| formula | symmetry | method | resistivity × MFP along the best axis [×10⁻¹⁶ Ω m²] |
|---|---|---|---|
| Hf₄RhBrAu₂ | R-3m, No. 166 | ML-DFT-r2SCAN | 14.5 |
| Rh₃In₁₅YLa₂ | I-4, No. 82 | ML-DFT-r2SCAN | 22.1 |
| Al₂Ta₃C₂ | R-3m, No. 166 | ML-DFT-r2SCAN | 12.5 |
| Pt₄IrHf₅ | P4/mmm, No. 123 | ML-DFT-r2SCAN | 7.5 |
| HgSnSe | Cmcm | ML-r2SCAN+rVV10 | 88 |
| Sn₂TaB₄ | Immm, No. 71 | ML-DFT-r2SCAN | 10.0 |
| RhSrSb₂ | P4mm, No. 99 | ML-r2SCAN+rVV10 | 12.5 |
| Cu₄Fe₁₂Sc₉Y₃ | P4/nmm, No. 129 | ML-DFT-r2SCAN | 17.7 |
| ZrMgIn | I4mm | ML-DFT-r2SCAN | 15.7 |
| Hf6VRh5 | Cmmm | ML-DFT-r2SCAN | 12.0 |
| beta-Cu₄Ti | - | ML-DFT-r2SCAN | 12.8 |
| V₄RuNb₂ | C2/m, No. 12 | ML-DFT-r2SCAN | 7.9 |
| RhRu₂Pd₆Mo₃Al₁₂ | Amm2, No. 38 | ML-DFT-r2SCAN | 15.7 |
| Tl2InTaS2 | R3m | ML-r2SCAN+rVV10 | 13.7 |
| CaYRh4Ge4 | P4/mmm | ML-DFT-r2SCAN | 13.4 |
| Co₁₅Zn₆Sc₆Mg₇Y₆ | P4/mbm, No. 127 | ML-DFT-r2SCAN | 26.7 |